Estimated by a model fitted to DFT

{"formula": "orthorhombic Ti3B4(001)/α-W(110) stack", "xc": "ML-r²SCAN+rVV10", "work of separation [J/m²]": 4.12}
{"formula": "tetragonal NbPd3(101)/hexagonal LaCu2(10-10) stack", "xc": "ML-r²SCAN+rVV10", "work of separation [J/m²]": 4.26}
{"formula": "cubic LaMg(110)/rhombohedral AlF3(11-20) stack", "xc": "ML-r²SCAN+rVV10", "remark": "this method failed a lab check: work of separation", "work of separation [J/m²]": 0.92}
{"formula": "cubic YPt3(110)/hexagonal MoSe2(0001) stack", "xc": "ML-r²SCAN+rVV10", "remark": "this method failed a lab check: work of separation", "work of separation [J/m²]": 1.58}
{"formula": "TiAl(101) on NiSi(210) (MnP structure)", "xc": "ML-r²SCAN+rVV10", "remark": "this method has passed no lab check, and failed one on pairs that react", "work of separation [J/m²]": 3.34}
{"formula": "fcc Cu(100)/scheelite-type CaZnF4(112) stack", "xc": "ML-r²SCAN+rVV10", "remark": "this method failed a lab check: work of separation", "work of separation [J/m²]": 0.77}
{"formula": "WC-type ZrTe(10-10)/tetragonal AgIn5Se8(001) stack", "xc": "ML-r²SCAN+rVV10", "remark": "this method failed a lab check: work of separation", "work of separation [J/m²]": 0.3}
{"formula": "hcp Os(10-10)/orthorhombic Ca2Si(001) stack", "xc": "ML-r²SCAN+rVV10", "remark": "this method failed a lab check: work of separation", "work of separation [J/m²]": 3}
{"formula": "stannite Cu2CdSnTe4(101)/cubic ZnS(110) stack", "xc": "ML-r²SCAN+rVV10", "work of separation [J/m²]": 0.42}
{"formula": "P21/c As2S3(010) on R-3m Sb2Te2Se(0001)", "xc": "ML-r²SCAN+rVV10", "work of separation [J/m²]": 0.26}
{"formula": "α-Pt2Si(100)/orthorhombic BaZnF4(010) stack", "xc": "ML-r²SCAN+rVV10", "remark": "this method failed a lab check: work of separation", "work of separation [J/m²]": 0.47}
{"formula": "hexagonal Be(0001)/trigonal Ti3O(0001) stack", "xc": "ML-r²SCAN+rVV10", "work of separation [J/m²]": 4.2}
{"formula": "trigonal Ti6O(0001)/antifluorite K2Te(111) stack", "xc": "ML-r²SCAN+rVV10", "remark": "this method failed a lab check: work of separation", "work of separation [J/m²]": 0.86}
{"formula": "monoclinic HfS3(001)/monoclinic Lu2WO6(001) stack", "xc": "ML-r²SCAN+rVV10", "work of separation [J/m²]": 0.48}
{"formula": "Pm-3m TiRu(110) on P63/m Nb3Se4(10-10)", "xc": "ML-r²SCAN+rVV10", "work of separation [J/m²]": 2.04}
{"formula": "P63/mmc AuSn(10-10) on P21/c Ca3WO6(001)", "xc": "ML-r²SCAN+rVV10", "remark": "this method failed a lab check: work of separation", "work of separation [J/m²]": 0.94}
{"formula": "cubic ScSe(100)/tetragonal TiH2(101) stack", "xc": "ML-r²SCAN+rVV10", "work of separation [J/m²]": 0.87}
{"formula": "C15 NdMg2(110)/rhombohedral RbLuSe2(10-14) stack", "xc": "ML-r²SCAN+rVV10", "remark": "this method failed a lab check: work of separation", "work of separation [J/m²]": 0.84}
{"formula": "tetragonal Fe2B(001)/hcp Er(0001) stack", "xc": "ML-r²SCAN+rVV10", "work of separation [J/m²]": 4.06}
{"formula": "fcc Au(100)/cubic ZnAl2O4(100) stack", "xc": "ML-r²SCAN+rVV10", "remark": "this method failed a lab check: work of separation", "work of separation [J/m²]": 1.04}
{"formula": "orthorhombic Co2Si(101)/rhombohedral Sb(0001) stack", "xc": "ML-r²SCAN+rVV10", "work of separation [J/m²]": 2.05}
{"formula": "L21 Co2MnAl(100)/tetragonal YSi2(001) stack", "xc": "ML-r²SCAN+rVV10", "work of separation [J/m²]": 4.5}
{"formula": "TiSi(210)–Cu(111) interface", "xc": "ML-r²SCAN+rVV10", "remark": "this method has passed no lab check, and failed one on pairs that react", "work of separation [J/m²]": 2.88}
{"formula": "cubic NbO(100)/bcc K(100) stack", "xc": "ML-r²SCAN+rVV10", "work of separation [J/m²]": 0.75}